Estimates, from a fitted model

Columns: ML-estimated Hill shear modulus [GPa]; ML-estimated bulk modulus K [GPa]; ML-estimated thermal conductivity [W/(m K)]; ML-estimated highest zone-center phonon frequency [cm⁻¹]; ML-estimated Debye temperature θ_D [K]
Mn2Al0.75Ge0.25B2: 110 141 10.4 801 633
Gd6O: 29 51 2.03 240 195
PbMg2O4: 65 137 5.7 637 440
Fe2CaGd2O7: 75 167 3.50 679 464
Cu2AlTa: 64 159 30.3 290 302
AlCr1.92Fe0.08C: 100 153 13.7 641 640
trigonal Hf2As (P-31m): 70 136 8.5 248 261
Ce0.81Zr0.19O2: 80 195 6.0 580 459
LiSrF3: 47 79 3.51 397 470
AgIrS: 33 119 2.47 372 206
Bi2BaCO6: 27 57 0.97 1349 249
BaNd2C2O7: 36 84 1.49 1402 356
Ti0.96Ga0.04: 46 105 15.5 253 404
CuCa2Ge2O7: 27 90 3.07 879 367
Ti4AlSi3: 100 139 15.9 478 637
S0.9Se0.1: 6.5 10.0 1.69 493 179
Mn2.06Al0.01Co1.04Ga (F-43m): 79 139 7.6 252 416
Mg2.99Ba0.01Sb1.4925Bi0.4975Te0.01: 15 41.2 1.24 254 207
Ca3Ge4Rh4: 41 109 4.72 300 280
TmSm: 23 42.1 9.4 125 170
Sn0.97Nb0.03O2: 100 210 63 796 553
Sm3Bi5O12: 39 73 1.40 637 282
Fe3Ca7: 12 28.4 7.8 228 244
Ge0.1Ti0.9O2: 80 197 4.09 850 674